Machine-learning estimates, not calculations

According to ML-HSE06, a complex of carbon in place of one hafnium atom and substitutional sulfur on the oxygen sublattice in monoclinic HfO2 has an association energy for C_Hf(0) + S_O(+4) → C_Hf–S_O(+4) of 4.33 eV.